Values estimated by a neural network for real and hypothetical materials (not simulated directly):

[ML-HSE06] RbVF3 in P63mc: estimated lowest direct bandgap = 4.03 eV